# Properties predicted by machine learning for real and hypothetical materials

ML-r²SCAN+rVV10 run on amorphous Co56Mg44 oxide (remark: a learned potential made the glass) finished: density = 4.45 g/cm³